{"compound": "hexagonal ScCdRbTe₃", "space_group": "P6₃/mmc", "method": "ML-r²SCAN", "isotope-pure κ_ph at T = 300 K, averaged over directions (BTE, r2SCAN) [W/(m K)]": 1.0}
{"compound": "CaNi4Ga6", "space_group": "P-6m2", "method": "ML-r²SCAN", "E_form [eV atom⁻¹]": -0.4}
{"compound": "HfAlWOx glass (Hf:Al:W = 38:32:30)", "method": "ML-r2SCAN with HSE06's shift", "remark": "a learned potential made the glass; this method failed a lab check", "estimated Tauc gap [eV]": 4.2}
{"compound": "I4/mmm Ba2SnO4(001) on P4/nmm CaHBr(001)", "method": "ML-r2SCAN+rVV10 with HSE06 band edges", "valence band offset ΔE_v (positive if lower in CaHBr) [eV]": 2.3}
{"compound": "amorphous W65N16Zn19", "method": "ML-r²SCAN", "remark": "a learned potential made the glass; the modulus is about 15% above a fully relaxed glass's", "Young's modulus E [GPa]": 198}
{"compound": "orthorhombic Ir₃CdMg", "space_group": "Immm", "method": "ML-r²SCAN", "bulk elastic modulus [GPa]": 194}
{"compound": "film of Ti₂Pd₃ on 3C-SiC(110)", "method": "ML-r²SCAN", "areal energy density of the interface [J m⁻²]": 1.6}
{"compound": "orthorhombic ordered Bi₂Se₁.₅S₁.₅", "space_group": "Pmc2₁", "system": "interstitial H (Hᵢ), in the growth that favours it most", "method": "ML-r2SCAN+rVV10 with HSE06 band edges", "remark": "further charges may be stable", "formation energy for E_F in the middle of the band gap [eV]": 0.6}